monoclinic PaRbAt6 (space group #12) / ML-r²SCAN (remark: without LO-TO splitting) / highest-frequency Γ mode without LO–TO splitting: 158 1/cm
triclinic Cd3Li3CsFr2O6 (space group #2) / ML-r²SCAN (remark: without LO-TO splitting) / highest-frequency Γ mode without LO–TO splitting: 575 1/cm
monoclinic iron molybdenum selenide (Fe3MoSe8) (space group #6) / ML-r²SCAN+rVV10 (remark: without LO-TO splitting) / highest-frequency Γ mode without LO–TO splitting: 330 1/cm
hexagonal LiLa3GeS7 (space group #173) / ML-r²SCAN (remark: without LO-TO splitting) / highest-frequency Γ mode without LO–TO splitting: 435 1/cm
orthorhombic Hf2Se3O (space group #31) / ML-r²SCAN+rVV10 (remark: without LO-TO splitting) / highest-frequency Γ mode without LO–TO splitting: 514 1/cm
V6C2N (space group P-3m1) / ML-r²SCAN (remark: without LO-TO splitting) / highest-frequency Γ mode without LO–TO splitting: 721 1/cm
tetragonal VTi2Sr2PO10 (space group #127) / ML-r²SCAN+U (remark: without LO-TO splitting) / highest-frequency Γ mode without LO–TO splitting: 1029 1/cm
tetragonal calcium oxide (CaO2) (space group #139) / ML-r²SCAN (remark: without LO-TO splitting) / highest-frequency Γ mode without LO–TO splitting: 929 1/cm